Estimates from a network trained on simulations for materials that may not exist.

Crystal  Space group  System  Method  Remark  Result
TiNbWSiOx glass (Ti:Nb:W:Si = 50:35:13:2)  -  -  ML-r2SCAN+rVV10  a learned potential made the glass  density 4.41 g cm⁻³
crystalline Zr3TiN4 in contact with amorphous zirconia, with 7 interfacial O atoms per nm²  -  -  ML-r2SCAN  a learned potential made the glass  unrelaxed W_sep 4.99 J m⁻²
Nb3SeCl7  P3m1  -  ML-r2SCAN+rVV10  -  mh 8.5 m0
ordered AgSn1.5Ge0.5Se3  Pm  -  ML-r2SCAN+rVV10  -  formation energy per atom -0.31 eV/atom
Ti4O5(100)/tantalum pentoxide (100) interface, coincidence cell 2  -  -  ML-r2SCAN+rVV10 with HSE06 band edges  this method failed a lab check  electron injection barrier 0.46 eV
amorphous As82Si18 oxide  -  -  ML-r2SCAN  a learned potential made the glass  static relative permittivity 7.45
Sc4Ti3O12  P-1  -  ML-TASK  -  predicted band gap 3.62 eV
Ge–As–Te–S glass (13 at.% Ge, 21 at.% As, 28 at.% Te and 38 at.% S)  -  -  ML-r2SCAN+rVV10  a learned potential made the glass  density 4.05 g cm⁻³
LaZr2Pd9  P4/mmm  neutral V_Pd center, palladium-rich environment  ML-r2SCAN  -  defect formation enthalpy ΔHf 1.69 eV
zirconium(0001)/RbLaO2(0001)  -  -  ML-r2SCAN+rVV10  this method failed a lab check  ideal work of separation 0.28 J m⁻²
P4/mmm PdHg(101) on Fm-3m TiN(100)  -  -  ML-r2SCAN+rVV10  this method failed a lab check  ideal work of separation 1.44 J m⁻²
Sr3As4  Fdd2  Mo on As's site  ML-DD-RSH-CAM  further charges may be stable  (0/+1) defect level above the top of the valence band 0.72 eV